| Formula | Symmetry | Functional | Remark | Result |
|---|---|---|---|---|
| Zn2SeS | Pmc21 | ML-r2SCAN | - | average LTC at 300 K excluding isotope scattering, from r2SCAN Boltzmann transport calculations 19.0 W/(m·K) |
| amorphous Y0.61Hf0.39OxNy (N/(N+O) = 0.3) | - | ML-r²SCAN+rVV10 | a learned potential made the glass | ΔE_form -3.14 eV atom⁻¹ |